Estimated by a model fitted to DFT

compound & symmetry & system & theory & remark & result \\
\hline
bromellite (BeO) & - & Sc_Be-Cu_i pair & surrogate HSE06 & shallow levels aren't counted & charge transition level (-2/-3) below the conduction band minimum 0.14 eV \\
wurtzite ZnO & P63mc & Cl_O substitution next to Fe substituting for Zn & ML-estimated HSE06 & - & Fermi-level-dependent binding energy at mid-gap -0.44 eV \\
α-Al2O3 & - & nearest-neighbour configuration of a single O interstitial and a single As atom replacing Al & ML-HSE06 & - & binding energy (positive if they attract) (between neutral defects) 2.22 eV \\
zinc-blende AlAs & F-43m & Ti_Al-K_i pair & ML-predicted HSE06 & - & binding energy of the +2 complex -0.18 eV \\
rutile GeO2 & - & O monovacancy paired with the Be_i defect at nearest-neighbour distance & surrogate HSE06 & shallow levels aren't counted & transition level above valence band (+2/0) 3.6 eV \\
C & - & interstitial Hf atoms in charge state +2, diamond-cubic & ML-r2SCAN & - & migration barrier 3.37 eV \\
zinc-blende SiGe & F-43m & single Ni atom replacing Ge directly beside a single B atom replacing Ge, an ordered alloy & ML-HSE06 & - & energy gain upon B_Ge(-1) + Ni_Ge(-1) → B_Ge–Ni_Ge(-2) -0.2 eV \\
HfO2 & P21/c & -1 state of Re_Hf with a neighbouring V_Hf, monoclinic & ML-HSE06 & - & hopping barrier for long-range diffusion 3.6 eV \\
LiTaO3 & R3c & S_int carrying total charge 0, rhombohedral & ML-r2SCAN & - & migration enthalpy 0.75 eV \\
zinc-blende InP & - & first-neighbour pair formed by Hf on the In sublattice and the Sn_In substitutional defect & surrogate HSE06 & - & pair binding energy at total charge +2 -0.29 eV \\
4H-SiC & P63mc & Zn on C's site next to interstitial O & ML-estimated HSE06 & shallow levels aren't counted & location of ε(+1/0) above the valence band edge 0.74 eV \\
zinc-blende ZnSe & F-43m & nearest-neighbour pair of a single Si atom replacing Se and Ca on the Zn sublattice & ML-HSE06 & - & binding energy (positive if they attract) (between neutral defects) 0.22 eV \\
zircon, ZrSiO4 & - & Fe-on-Si substitution adjacent to Nb on the Si sublattice & ML-predicted HSE06 & - & neutral complex dissociation energy 3.5 eV \\
YOF & R-3m & Ru migration by the interstitial mechanism, rhombohedral, charge +1 & ML-predicted HSE06 & - & kinetic barrier to long-range diffusion 2.27 eV \\
germanium & - & interstitial Li as a nearest neighbour of Cl on the Ge sublattice & surrogate HSE06 & - & pair binding energy at total charge +1 0.65 eV \\
3C-GaP & - & nearest-neighbor pair of substitutional In on the Ga sublattice and Cl substituting for P & ML-HSE06 & shallow levels aren't counted & ε(+2/+1) measured down from the conduction band edge 0.93 eV \\
bixbyite Sc2O3 & - & interstitial Pt atoms in the 0 charge state & estimated r2SCAN & - & hopping barrier for long-range diffusion 1.47 eV \\
romarchite (SnO) & - & 1NN complex of the Be_Sn substitutional defect with a single C atom replacing O & ML-predicted HSE06 & - & pair binding energy (Be_Sn(0) + C_O(0) + 2 h⁺ → Be_Sn–C_O(+2)) 2.62 eV \\
zinc-blende GaAs & - & tellurium in place of one arsenic atom beside hafnium replacing a gallium atom & ML-HSE06 & - & pair binding energy (Hf_Ga(+1) + Te_As(+1) + 2 e⁻ → Hf_Ga–Te_As(0)) -0.08 eV \\
wurtzite GaN & - & P on Ga's site next to interstitial Be & ML-predicted HSE06 & shallow levels aren't counted & energy of the +2/0 transition above the valence band top 2.97 eV \\
rock-salt MgO & - & Nb on Mg's site next to interstitial Co & estimated HSE06 & - & binding energy in the neutral charge state 0.91 eV \\
HfZrO4 & Pc & Al_Hf-K_i pair, an ordered alloy & surrogate HSE06 & - & binding energy for E_F pinned at the host's own trapped hole's level 0.45 eV \\
bixbyite In2O3 & Ia-3 & one O atom in an interstitial position paired with the Mg-on-In substitution at nearest-neighbour distance & surrogate HSE06 & shallow levels aren't counted & transition level above valence band (+1/0) 1.21 eV \\
hafnon, HfSiO4 & - & Ta_Si-Cu_i pair & ML-HSE06 & shallow levels aren't counted & -1/-2 ionization level above the VBM 6.21 eV \\
wurtzite AlN & - & Re_Al-Zn_Al pair & ML-HSE06 & shallow levels aren't counted & transition level above valence band (-1/-2) 5.1 eV \\
GaSb-I & - & P on the Sb site next to a V_Ga vacancy & surrogate HSE06 & - & binding energy (attraction positive) for P_Sb(0) + v_Ga(-1) → P_Sb–v_Ga(-1) 0.15 eV \\
diamond cubic Si & Fd-3m & interstitial Mn with Se occupying one Si site as its nearest neighbour & ML-estimated HSE06 & - & neutral binding energy 1.05 eV \\
TiC & Fm-3m & Sn_Ti bound to a nearest-neighbour Ti vacancy, rock-salt & ML-r2SCAN & - & migration energy 5.29 eV \\
bulk 2H-WS2 & - & As on S's site next to Nb on W's site & ML-HSE06 & shallow levels aren't counted & transition level above valence band (-1/-2) 0.94 eV \\
zinc-blende BAs & - & Te at a site normally held by As in the first coordination shell of a vacant B site & estimated HSE06 & shallow levels aren't counted & (+1/0) level measured from the valence band maximum 0.11 eV \\
ZnTe & - & S_i, q = +1, zinc-blende & ML-estimated r2SCAN & - & activation energy for migration 0.64 eV \\
rhombohedral perovskite LaAlO3 & - & 1NN complex of Hf substituting for Al with an extra Li atom between lattice sites & estimated HSE06 & - & pair binding energy at total charge +2 -0.06 eV \\